{"formula": "BaCu2HfS4", "sg": "P3221", "xc": "ML-HSE06 with spin-orbit coupling where it matters, averaged at 300 K, over all directions", "mean hole mass in HSE06 [mₑ]": 1.2}